Neural-network predictions (not first-principles results)

We ran ML-r2SCAN with HSE06 band edges on Cl on O's site in TaNbO5 [R-3m] (remark: further charges may be stable) and found that its ε(+/0) − E$_{v}$ is 3.84 eV.

When the In$_{0.1875}$Ga$_{0.8125}$As$_{0.3125}$Sb$_{0.6875}$/AlAsSb (43.75% Sb) heterojunction, coherently strained to (110)-oriented AlSb is calculated with ML-HSE06 with spin–orbit coupling (remark: this method failed a lab check), the electron barrier from In$_{0.1875}$Ga$_{0.8125}$As$_{0.3125}$Sb$_{0.6875}$ into AlAs$_{0.5625}$Sb$_{0.4375}$ is 0.59 eV.

We ran ML-r2SCAN+rVV10 with HSE06 band edges on Fm-3m Co2FeGa(111) on F-43m HfPdSn(100) (remark: this method failed a lab check) and found that its electron Schottky barrier is 0.21 eV.

When Si$_{0.66}$La$_{0.12}$Al$_{0.13}$Na$_{0.09}$O$_{1.74}$ glass is calculated with ML-r2SCAN+rVV10 (remark: a learned potential made the glass), the ΔE$_{form}$ is -3.08 eV atom⁻¹.

We ran ML-r2SCAN+rVV10 on cubic HfZr$_{2}$Sn$_{9}$ [No. 221] and found that its rigidity modulus is 15.3 GPa.

When Ba4Mn3ZrO12 [R-3m] (at 300 K) is calculated with ML-r2SCAN+U, the phonon thermal conductivity of the isotopically pure crystal is 5.5 W m⁻¹ K⁻¹.

When monoclinic BaMgAsF [No. 15] is calculated with ML-HSE06, the ε$_{∞}$ is 5.33.

When orthorhombic TlIO$_{3}$ [No. 31] is calculated with ML-r2SCAN, the static relative permittivity is 17.9.

When tetragonal Cs$_{3}$Rb$_{4}$Na$_{2}$Cu$_{9}$P$_{6}$ [No. 115] is calculated with ML-r2SCAN, the conduction-band effective mass is 0.46 m₀.

When triclinic ScTi$_{3}$PoO$_{10}$ [No. 2] is calculated with ML-r2SCAN (remark: without LO-TO splitting), the highest optical phonon frequency at Γ is 756 cm-1.

When Sr5Ca4MgTe10 [Cm] is calculated with ML-r2SCAN, the optical dielectric constant calculated with r2SCAN is 5.70.

We ran ML-DD-RSH-CAM with spin-orbit coupling on monoclinic AuB$_{26}$N$_{27}$ [No. 8] and found that its estimated E$_{gap}$ is 2.97 eV.